Estimates for ideal, clean interfaces

Task: estimate the ML-predicted r²SCAN+rVV10 result for WC(11-20) on top of LaZn(110).
Answer: work of separation 3.17 J/m²

Q: What does ML-predicted r²SCAN+rVV10 give for P-3m1 SnS2(0001) on P63/mmc SrCuAs(0001)?
A: The work of separation is 1.03 J/m².

Q: What does ML-predicted r²SCAN+rVV10 give for TiSi(210) on top of Nb3Si(100)?
A: The work of separation is 3.58 J/m².

Q: What does ML-predicted r²SCAN+rVV10 give for La4Ti3O12(10-14) on top of CaZrO3(010)?
A: The work of separation is 1.62 J/m².

Q: What does ML-predicted r²SCAN+rVV10 give for LaH2(111) on top of YCuS2(001) (remark: this method failed a lab check: work of separation)?
A: The work of separation is 0.93 J/m².

Task: estimate the ML-predicted r²SCAN+rVV10 result for YB2(10-10) on top of Sb2Se3(101) (remark: this method failed a lab check: work of separation).
Answer: work of separation 2.77 J/m²

Task: estimate the ML-predicted r²SCAN+rVV10 result for Ti2GaC(0001) on top of MgB9N(0001) (remark: this method failed a lab check: work of separation).
Answer: work of separation 3.69 J/m²

Task: estimate the ML-predicted r²SCAN+rVV10 result for F-43m VFeSb(110) on Pm-3m KMgF3(100).
Answer: work of separation 0.54 J/m²